Estimates, from a fitted model

Columns: ML-estimated enthalpy of formation from the elements [eV/atom]; ML-estimated thermal conductivity [W/m·K]
KC3 0.11 13
Al2B -0.10 160
Tm2.7Er0.3GaN0.924O0.14 -1.2 14
Ba6Cu7F26 -3.0 1.6
GdC12 -0.04 42
Sc2Ir2O7 -2.3 6.7
Re3Te12Yb -0.23 1.2
Te3Br2 -0.23 0.73
Ca3PbI8 -1.5 0.65
Rb5Nb2S4Cl9 -1.7 0.62
Co2Te3F18 -2.1 1.1
bromine(V) oxide 0.03 2.2
orthorhombic CoClO (space group Pmmn, no. 59) -1.0 6.7
Tb0.95Ce0.05Zn5 -0.35 27
orthorhombic HNO2 (space group Imm2, no. 44) -0.36 2.3
NaSeF5 -2.1 1.0